# Surrogate-model predictions for real and hypothetical materials

## double-layer NbRhS4
ML-r2SCAN+rVV10 results
remark: this method failed a lab check
ideal work of separation: 0.34 J/m^2

## bilayer SnF4
ML-r2SCAN+rVV10 results
remark: this method failed a lab check
ideal work of separation: 0.47 J/m^2

## bilayer Mn2NiS4
ML-r2SCAN+rVV10 results
remark: this method failed a lab check
ideal work of separation: 0.45 J/m^2

## double-layer GaGeS
ML-r2SCAN+rVV10 results
remark: this method failed a lab check
ideal work of separation: 0.25 J/m^2

## double-layer Nb3WSe8
ML-r2SCAN+rVV10 results
remark: this method failed a lab check
ideal work of separation: 0.37 J/m^2

## bilayer Ca2CuO2Br2
ML-r2SCAN+rVV10 results
remark: this method failed a lab check
ideal work of separation: 0.27 J/m^2

## bilayer KC3H3S3
ML-r2SCAN+rVV10 results
remark: this method failed a lab check
ideal work of separation: 0.22 J/m^2

## bilayer TaPd2Te2
ML-r2SCAN+rVV10 results
remark: this method failed a lab check
ideal work of separation: 0.37 J/m^2

## double-layer AuI
ML-r2SCAN+rVV10 results
remark: this method failed a lab check
ideal work of separation: 0.26 J/m^2

## bilayer AlGeTe3
ML-r2SCAN+rVV10 results
remark: this method failed a lab check
ideal work of separation: 0.25 J/m^2

## double-layer Nb3RhSe8
ML-r2SCAN+rVV10 results
remark: this method failed a lab check
ideal work of separation: 0.36 J/m^2

## double-layer ScGa(OH)4
ML-r2SCAN+rVV10 results
remark: this method failed a lab check
ideal work of separation: 0.57 J/m^2

## double-layer FeGa2S4
ML-r2SCAN+rVV10 results
remark: this method failed a lab check
ideal work of separation: 0.26 J/m^2

## double-layer Pb2Cr2S5
ML-r2SCAN+rVV10 results
remark: this method failed a lab check
ideal work of separation: 0.42 J/m^2

## double-layer CrCuP2S6
ML-r2SCAN+rVV10 results
remark: this method failed a lab check
ideal work of separation: 0.27 J/m^2

## bilayer CrNCl3
ML-r2SCAN+rVV10 results
remark: this method failed a lab check
ideal work of separation: 0.16 J/m^2

## double-layer BiPO4
ML-r2SCAN+rVV10 results
remark: this method failed a lab check
ideal work of separation: 0.39 J/m^2

## bilayer Bi (group 64)
ML-r2SCAN+rVV10 results
remark: this method failed a lab check
ideal work of separation: 0.37 J/m^2

## double-layer CdSbS3
ML-r2SCAN+rVV10 results
remark: this method failed a lab check
ideal work of separation: 0.34 J/m^2

## bilayer Nb2Se6I
ML-r2SCAN+rVV10 results
remark: this method failed a lab check
ideal work of separation: 0.29 J/m^2

## double-layer Ta3SeI7
ML-r2SCAN+rVV10 results
remark: this method failed a lab check
ideal work of separation: 0.26 J/m^2

## double-layer TaS2Cl2
ML-r2SCAN+rVV10 results
remark: this method failed a lab check
ideal work of separation: 0.23 J/m^2

## bilayer TiTaTe4
ML-r2SCAN+rVV10 results
remark: this method failed a lab check
ideal work of separation: 0.36 J/m^2

## double-layer ZrTe2
ML-r2SCAN+rVV10 results
remark: this method failed a lab check
ideal work of separation: 0.32 J/m^2

## double-layer ZrBr2
ML-r2SCAN+rVV10 results
remark: this method failed a lab check
ideal work of separation: 0.25 J/m^2

## double-layer LiIO3
ML-r2SCAN+rVV10 results
remark: this method failed a lab check
ideal work of separation: 0.52 J/m^2

## bilayer Mn3Te4
ML-r2SCAN+rVV10 results
remark: this method failed a lab check
ideal work of separation: 0.51 J/m^2

## double-layer InSb2S4Cl
ML-r2SCAN+rVV10 results
remark: this method failed a lab check
ideal work of separation: 0.41 J/m^2

## bilayer Ta2Se3
ML-r2SCAN+rVV10 results
remark: this method failed a lab check
ideal work of separation: 0.36 J/m^2

## double-layer CdC4N2H4Cl2
ML-r2SCAN+rVV10 results
remark: this method failed a lab check
ideal work of separation: 0.32 J/m^2

## bilayer Mg2Al2S5
ML-r2SCAN+rVV10 results
remark: this method failed a lab check
ideal work of separation: 0.25 J/m^2

## double-layer PdSeO3
ML-r2SCAN+rVV10 results
remark: this method failed a lab check
ideal work of separation: 0.41 J/m^2